## Pr15Hf2Mg3Sn9 (P-4m2)
ML-r²SCAN results
interband ε<sub>2</sub> at 5 eV: 7.94

## Y<sub>2</sub>Ni<sub>2</sub>Zn (Immm, no. 71)
ML-r²SCAN results
interband ε<sub>2</sub> at 5 eV: 5.33

## SrGd<sub>5</sub>Cu<sub>2</sub> (Immm, no. 71)
ML-r²SCAN results
interband ε<sub>2</sub> at 5 eV: 4.62

## YMgFe4Sn2 (R-3m)
ML-r²SCAN results
interband ε<sub>2</sub> at 5 eV: 8.06